Surrogate-model predictions

Compound; Theory; Remark; Work of separation [J/m²]
Pm-3m YbHg(111) on Pm-3m TmTl(111); surrogate r2SCAN+rVV10; -; 2.35
LaSeF(10-10) with a GaP(110) overlayer; surrogate r2SCAN+rVV10; -; 0.57
Li(110) on Y2SiO5(−111) (X2 oxyorthosilicate structure); surrogate r2SCAN+rVV10; this method failed a lab check: a work of adhesion's change between two substrates; 1.22
P-3m1 Sb2Te(0001) on C2/c Nb2O5(100); surrogate r2SCAN+rVV10; this method failed a lab check: work of separation; 0.32
TaRu(111) with a MgPd(100) overlayer; surrogate r2SCAN+rVV10; -; 3.92
Zr2Ni(211) with a LiPd(10-11) overlayer; surrogate r2SCAN+rVV10; -; 2.85
PbI2(0001) [4H polytype] with a TeO2(110) overlayer; surrogate r2SCAN+rVV10; -; 0.2
ZrRu(100) with a TaRu(110) overlayer; surrogate r2SCAN+rVV10; -; 5.31
PtSb(10-10) with a TiSi2(010) (Fddd) overlayer; surrogate r2SCAN+rVV10; -; 1.91
Pd5B2(100) with a tetragonal YSi2(103) overlayer; surrogate r2SCAN+rVV10; -; 2.99
P6/mmm LaCu2(0001) on Im-3m Cs(110); surrogate r2SCAN+rVV10; -; 0.88
TiO2(112) (I41/amd) with a RhTe(10-10) overlayer; surrogate r2SCAN+rVV10; this method failed a lab check: work of separation; 0.26
MnF2(110) with a TiB2(10-12) overlayer; surrogate r2SCAN+rVV10; this method failed a lab check: work of separation; 1.97
TaO2(100) with a tetragonal MoO2(100) overlayer; surrogate r2SCAN+rVV10; -; 1.48
HoHg(100) with an YB2(10-11) overlayer; surrogate r2SCAN+rVV10; -; 2.53
cubic CdS(110) with a Cu2SiS3(010) overlayer; surrogate r2SCAN+rVV10; -; 0.51
β-W(100) with an YAg(110) overlayer; surrogate r2SCAN+rVV10; -; 3.52
SrSnO3(001) with a Cu2ZnGeSe4(001) overlayer; surrogate r2SCAN+rVV10; -; 0.79
Immm LiC(011) on P-43m Cu3TaSe4(100); surrogate r2SCAN+rVV10; -; 0.78
Pnma PtSi(011) on P-3m1 BaMg2As2(10-11); surrogate r2SCAN+rVV10; this method failed a lab check: work of separation; 1.29
In(110) with a BaAg5(11-21) overlayer; surrogate r2SCAN+rVV10; -; 1.5
F-43m GaN(110) on Fd-3m C(111); surrogate r2SCAN+rVV10; -; 4.23
Pm-3m YPt3(110) on P42/mnm RuO2(100); surrogate r2SCAN+rVV10; -; 2.51
BaSiF6(10-10) with an AgYTe2(001) overlayer; surrogate r2SCAN+rVV10; -; 0.55
La2O2Te(101) with a V(110) overlayer; surrogate r2SCAN+rVV10; this method failed a lab check: work of separation; 1.3
Re(0001)/thortveitite-structured Y2Si2O7(110) stack; surrogate r2SCAN+rVV10; this method failed a lab check: a work of adhesion's change between two substrates; 1.22
Ta6S(001) with a Cu2SnTe3(121) overlayer; surrogate r2SCAN+rVV10; -; 3.26
TiSb2(101) with a ScB12(110) overlayer; surrogate r2SCAN+rVV10; -; 2.19
hexagonal MoS2(0001) with an Ir(110) overlayer; surrogate r2SCAN+rVV10; this method failed a lab check: work of separation; 2.04
Cu2CdSnS4(103) with a Ti3O(10-11) overlayer; surrogate r2SCAN+rVV10; this method failed a lab check: work of separation; 3.38
ZrC(100) with a TiAl3(101) overlayer; surrogate r2SCAN+rVV10; -; 2.4
PrCd(100) with an Ag2F(10-10) overlayer; surrogate r2SCAN+rVV10; -; 3.13